Machine-learning estimates for possibly hypothetical materials (not calculations)

1. In0.875Al0.125As/In0.75Al0.25As0.9375Sb0.0625 on InP(001): ML-HSE06 + spin-orbit coupling (remark: this method failed a lab check) VBO (In0.875Al0.125As − In0.75Al0.25As0.9375Sb0.0625) 0.0 eV
2. Ga0.875Al0.125As/Al0.6875In0.3125As, (001) orientation, at the in-plane lattice constant of GaAs0.625P0.375: ML-HSE06 + spin-orbit coupling (remark: this method failed a lab check) VBO (Al0.125Ga0.875As − In0.3125Al0.6875As) 0.2 eV
3. In0.3125Ga0.6875As0.125P0.875/Ge, (110) orientation, at the in-plane lattice constant of Ge: ML-HSE06 + spin-orbit coupling (remark: this method failed a lab check) VBO (In0.3125Ga0.6875As0.125P0.875 − Ge) -0.9 eV
4. Cd0.8125Zn0.1875Se/Hg0.125Cd0.75Mg0.125S, (001) orientation, at the in-plane lattice constant of InP: ML-HSE06 + spin-orbit coupling (remark: this method failed a lab check) VBO (Zn0.1875Cd0.8125Se − Hg0.125Cd0.75Mg0.125S) 0.6 eV